# Surrogate-model predictions for possibly hypothetical materials (not calculations)

Formula; Symmetry; System; Method; Remark; Result
CaSn; Cmcm, #63; -; ML-DFT-r2SCAN; -; E_form -0.7 eV/atom
Ta2O5-Al2O3-SiO2 glass (28.7 mol% Al2O3 and 26.1 mol% SiO2, balance Ta2O5); -; -; ML-DFT-r2SCAN; a learned potential made the glass; ε_s 11
crystalline VC/ZrO2 gate stack; -; -; ML-DFT-r2SCAN; "a learned potential made the glass; this method failed a lab check"; EWF 4.3 eV
amorphous Al43Hf43Zr14 oxide; -; -; ML-r²SCAN+rVV10; a learned potential made the glass; formation energy -3.5 eV/atom
Se63As23Ge14 glass; -; -; ML-r²SCAN+rVV10; a learned potential made the glass; formation energy -0.1 eV/atom
HfNiO3(01-12) surface; R32, #155; -; ML-RPBE; -; E_ads of OH (RPBE) 0.6 eV
KAgHgGeS4; I-4; -; ML-GW (G0W0@r²SCAN); -; predicted VBM–CBM gap 1.8 eV
NbO6SrV; P212121, #19; interstitial O (O_i); ML-r²SCAN with HSE06 band edges; further charges may be stable; E(0/-) - E_VBM 2.7 eV
In0.125Al0.875As0.6875P0.3125/ZnMgSe (87.5% Zn) heterostructure, pseudomorphic on Si0.40625Ge0.59375(001); -; -; ML-HSE06 + SOC; this method failed a lab check; VBO (first layer relative to the second layer) 0.5 eV
Dy2O11Te4; C2/c, #15; single O ↔ Dy site swap, charge: 0; ML-DFT-r2SCAN; -; formation energy of a close antisite pair 7.5 eV
CrCu2O6Sb; C2/m, #12; neutral O vacancy (VO), O-rich; ML-r²SCAN+U; -; formation enthalpy 3.4 eV
CaPd2SrTe2; P-1, #2; -; ML-r²SCAN and r²SCAN+rVV10; -; ε_∞ 11
AlAsSb (43.75% Sb)/Ge heterostructure, pseudomorphic on Ge(001); -; -; ML-HSE06 + SOC; this method failed a lab check; VBO (first layer relative to the second layer) -0.5 eV
Cs2GdH6Li; Fm-3m, #225; -; ML-DFT-HSE06; -; predicted VBM–CBM gap 3.4 eV
Hf2Si2Ti; P4/mbm, #127; -; ML-DFT-r2SCAN; -; r2SCAN plasma frequency 2.5 eV
CuGeKS3; P2221, #17; neutral S vacancy (VS), S-rich; ML-DFT-r2SCAN; -; formation enthalpy 1.6 eV
In(001)/1L-SnS2 contact; -; -; ML-r²SCAN+rVV10 with HSE06 band edges; this method failed a lab check; Φ_Bn 0.2 eV
Co(0001) on Zr-ended CaZrO3(010) (orthorhombic perovskite structure); -; -; ML-r²SCAN+rVV10 with HSE06 band edges; -; Φ_Bn 2.3 eV
SrZr0.25Sn0.75O3/KNbO3 heterostructure, pseudomorphic on Ca0.5Pb0.5TiO3(001); -; -; an ML model of a dielectric-dependent hybrid + SOC; this method failed a lab check; CBO (second layer relative to the first layer) -2.3 eV
Mo2Ni2O16P3V; P-1, #2; -; ML-r²SCAN+U; -; compression modulus 148 GPa
PdN2S2; C2/m; S vacancy; ML-r²SCAN+rVV10 with HSE06 band edges; further charges may be stable; E(0/-) - E_VBM 1.6 eV
CaN5O2P3Sr; P21/c, #14; -; ML-DFT-HSE06; -; predicted VBM–CBM gap 5.6 eV
Fe(110) in contact with rhombohedral oxyfluoride-type YOF(0001); -; -; ML-r²SCAN+rVV10 with HSE06 band edges; -; Φ_Bn 2.7 eV
GaLiO4Si; Imma, #74; -; ML-DFT-HSE06; -; ε_∞ 3.2
La4LiNa3Se2Te6; Immm, #71; -; ML-DFT-HSE06; -; predicted VBM–CBM gap 1.7 eV
CdCo2S3; Cc; (22-1) surface; ML-r²SCAN+rVV10; -; γ_surf 0.8 J/m²
AlSi2Bi; Pmm2; -; ML-DFT-HSE06; -; predicted VBM–CBM gap 0.0 eV
N2ScZr; P4/mmm, #123; -; ML-r²SCAN+rVV10; -; compression modulus 247 GPa
AsCs2Ga2O9Ta; P21/m, #11; -; ML-HSE06, on the structure from r²SCAN; -; ion-clamped dielectric constant from the HSE06 hybrid functional 3.0
amorphous S53Pb47 oxide; -; -; ML-DFT-r2SCAN; a learned potential made the glass; ε_s 14
CaAg2GeSe4; I-42m; -; ML-DFT-r2SCAN; -; m_e* 0.19 m0
Al4Bi8Se9Te9; I-4m2, #119; Se-on-Bi antisite (SeBi), in the growth that favours it most; ML-r²SCAN+rVV10 with HSE06 band edges; further charges may be stable; formation energy (E_F = E_g/2) 1.2 eV